# Learned estimates of DFT results for possibly hypothetical materials (not calculations)

Compound  Symmetry  System  Theory  Remark  Result
β-Al0.75In0.25GaO3/β-AlGaO3 on β-AlIn0.5Ga0.5O3(010)  -  -  an ML model of a dielectric-dependent hybrid+SOC  this method failed a lab check  band offset CBM(β-AlGaO3) − CBM(β-Al0.75In0.25GaO3) 0.5 eV
Ga10In4Al6Na5Te10P15  Cm  -  ML-r2SCAN+rVV10  -  heat of formation -0.6 eV/atom
HgRa2O2I2  C2/m  -  ML-HSEsol  -  total (electronic + ionic) dielectric constant 10
NaBiS2  R-3m  (0001) surface  ML-RPBE  -  adsorption energy of atomic hydrogen at the GGA-RPBE level 1.2 eV
Bi in an hcp Co matrix (T = 550 K)  -  -  ML-DFT-r2SCAN  -  free energy change per solute atom on segregation from the bulk to grain boundaries -1.0 eV
LiGdMnO3 (lithium gadolinium manganese oxide)  Cmcm  -  ML-DFT-HSE06  -  heat of formation -2.5 eV/atom
monolayer MoSSe (Se side down) contacted by Mo (111)  -  -  ML-r2SCAN+rVV10  -  ideal work of separation (unrelaxed) 1.6 J/m2
intermetallic Ti6NbMn2  P-3m1  -  ML-DFT-r2SCAN  -  plasma energy 2.9 eV
intermetallic NaCdBi(3 0 1) slab  Pnma  -  ML-r2SCAN+rVV10  -  γ_surf 0.5 J/m2
amorphous Ge25Se61Te14  -  -  ML-DFT-r2SCAN  a learned potential made the glass  zero-frequency dielectric constant 10
ordered Hg0.125Mg0.875Te  F-43m  neutral vacant Hg site, Hg-rich regime  ML-r2SCAN+rVV10  -  defect formation enthalpy ΔHf 2.5 eV
In0.3125Al0.3125Ga0.375As0.4375Sb0.5625/InAs0.1875P0.8125 on In0.375Ga0.625As(001)  -  -  ML-HSE06+SOC  this method failed a lab check  band offset CBM(InAs0.1875P0.8125) − CBM(In0.3125Al0.3125Ga0.375As0.4375Sb0.5625) -0.5 eV